Estimates for ideal, clean interfaces

ML-estimated r2SCAN+rVV10 run on IrP3(100) [Im-3]/CsPbCl3(100) [Pm-3m] junction finished: work of separation per unit area = 0.38 J m⁻²
ML-estimated r2SCAN+rVV10 run on Pnnm In4Se3(100) on Amm2 BaTiO3(100) finished: work of separation per unit area = 0.74 J m⁻²
ML-estimated r2SCAN+rVV10 run on N-ended ε-Fe2N-structured Ta2N(−12−11) with an Ir(001) overlayer (remark: this method has passed no lab check, and failed one on pairs that react) finished: interface separation energy = 5.09 J m⁻²
ML-estimated r2SCAN+rVV10 run on HfGe2(021) [Cmcm]/Sb2Te(0001) [P-3m1] junction finished: work of separation per unit area = 0.68 J m⁻²
ML-estimated r2SCAN+rVV10 run on TaB2(10-11) [P6/mmm]/Ir(110) [Fm-3m] junction finished: work of separation per unit area = 4.71 J m⁻²
ML-estimated r2SCAN+rVV10 run on NbIr3(100) [Pm-3m]/AlAs(110) [F-43m] junction (remark: this method failed a lab check: work of separation) finished: work of separation per unit area = 3.43 J m⁻²
ML-estimated r2SCAN+rVV10 run on Cmcm TiSi2(010) on Pnma IrGe(001) finished: work of separation per unit area = 3.06 J m⁻²
ML-estimated r2SCAN+rVV10 run on SrTl(111) [Pm-3m]/La2O3(0001) [P-3m1] junction (remark: this method failed a lab check: work of separation) finished: work of separation per unit area = 0.69 J m⁻²
ML-estimated r2SCAN+rVV10 run on CaTiO3(001) [Pnma]/ZnGeN2(010) [Pna2_1] junction finished: work of separation per unit area = 1.51 J m⁻²
ML-estimated r2SCAN+rVV10 run on CuS2(110) [Pa-3]/NbB(010) [Cmcm] junction finished: work of separation per unit area = 4.05 J m⁻²
ML-estimated r2SCAN+rVV10 run on NiMnSb(110) [F-43m]/As2Te3(201) [C2/m] junction (remark: this method failed a lab check: work of separation) finished: work of separation per unit area = 1.15 J m⁻²
ML-estimated r2SCAN+rVV10 run on CoAl(110) [Pm-3m]/NbN(10-12) [P-6m2] junction finished: work of separation per unit area = 3.69 J m⁻²
ML-estimated r2SCAN+rVV10 run on PtTe2(0001) [P-3m1]/NbAs2(20-1) [C2/m] junction finished: work of separation per unit area = 0.72 J m⁻²
ML-estimated r2SCAN+rVV10 run on Ag(111) [Fm-3m]/BaZrN2(001) [P4/nmm] junction (remark: this method failed a lab check: work of separation) finished: work of separation per unit area = 0.85 J m⁻²
ML-estimated r2SCAN+rVV10 run on Ni3Sn4(20-1) [C2/m]/ThNi2(0001) [P6/mmm] junction finished: work of separation per unit area = 3.34 J m⁻²
ML-estimated r2SCAN+rVV10 run on P6/mmm NbAu2(11-20) on P-3m1 TiTe2(0001) finished: work of separation per unit area = 1.31 J m⁻²